ML estimates for materials that may not exist

Task: estimate the ML-r2SCAN+rVV10 result for the interface between Zr (0001) and PbF2 (110) (fluorite type) (remark: this method failed a lab check).
Answer: reversible work per unit area to separate the interface into two free surfaces 2.69 J/m²

Task: estimate the ML-r2SCAN+rVV10 result for Li (100) on NiTe2 (0001) (remark: this method failed a lab check).
Answer: work per unit area to separate the interface into two free surfaces 1.56 J/m²

Task: estimate the ML model of an optimally tuned hybrid with spin-orbit coupling result for ScMoO4 (space group P-1).
Answer: estimated energy band gap 2.21 eV

Q: What does ML-r²SCAN give for an YZn/a-HfSiO4 stack (remark: a learned potential made the glass)?
A: The unrelaxed work of separation is 2.54 J/m².

Q: What does ML-r²SCAN give for CaLaYZn4C4 (space group P21)?
A: The bulk elastic modulus is 90 GPa.

Q: What does ML-r²SCAN give for MnLaRaN4 (space group P21/m)?
A: The elastic shear modulus is 22.7 GPa.

Task: estimate the ML-r2SCAN+rVV10 with HSE06 band edges result for a Cu3TaS4 (100)/NaTmS2 (0001) stack (remark: 4f levels left out).
Answer: valence band step from NaTmS2 to Cu3TaS4 -0.35 eV

Q: What does ML-r2SCAN+rVV10 give for a (0 0 1) slab of GePoSe4 (space group I-4)?
A: The surface energy σ is 0.27 J/m².